Surrogate-model predictions for known or invented materials.

ordered HgS<sub>0.5</sub>Se<sub>0.5</sub> (space group No. 12); ML-r2SCAN meta-GGA; average LTC at 300 K excluding isotope scattering, from r2SCAN Boltzmann transport calculations 0.9 W/mK
F<sub>6</sub>GaMnPd (space group No. 4), at T = 300 K; ML-r²SCAN+U; lattice thermal conductivity κ<sub>pure</sub> of isotopically pure material 2.6 W/mK
BiCuS<sub>3</sub> (space group No. 62), temperature: 300; ML-r2SCAN meta-GGA; average LTC at 300 K excluding isotope scattering, from r2SCAN Boltzmann transport calculations 2.0 W/mK
La<sub>6</sub>O<sub>10</sub>Te<sub>5</sub>Y<sub>4</sub> (space group No. 160), temperature: 300; ML-r2SCAN meta-GGA; average LTC at 300 K excluding isotope scattering, from r2SCAN Boltzmann transport calculations 3.1 W/mK
AlSe<sub>3</sub>Y (space group No. 160), at T = 300 K; ML-r²SCAN+rVV10; lattice thermal conductivity κ<sub>pure</sub> of isotopically pure material 9 W/mK
F<sub>7</sub>OV<sub>3</sub> (space group No. 20), at T = 300 K; ML-r²SCAN+U; lattice thermal conductivity κ<sub>pure</sub> of isotopically pure material 6 W/mK
O<sub>2</sub>Pd (space group No. 160), at T = 300 K; ML-r²SCAN+U+rVV10; lattice thermal conductivity κ<sub>pure</sub> of isotopically pure material 145 W/mK
Sr2MnZrO6 (space group Fm-3m), at 300 K; ML-r²SCAN+U; lattice thermal conductivity κ<sub>pure</sub> of isotopically pure material 7 W/mK